Learned estimates of DFT results for known or invented materials.

ML-HSE06 with spin–orbit coupling run on In0.125Al0.375Ga0.5As0.5625P0.4375/InxGa1−xAs (x = 0.625), (001) orientation, at the in-plane lattice constant of InP (remark: this method failed a lab check) finished: hole barrier from the first layer into the second = -0.19 eV
ML-r2SCAN meta-GGA run on amorphous SiO2/HfO2 with a dipole layer of Sn oxide (10.9×10¹⁴ cations/cm²) (remark: a learned potential made the glass; this method failed a lab check; the HfO2 is largely crystalline) finished: threshold shift = -0.016 V
ML-r2SCAN meta-GGA run on Ti12ZnIn3 in P4/mmm, (201) surface finished: adsorption energy of H by r2SCAN = -1.30 eV
ML-r2SCAN meta-GGA run on radium strontium indium nitride Ra8SrIn4N in P-6m2, #187 finished: bulk modulus = 16.8 GPa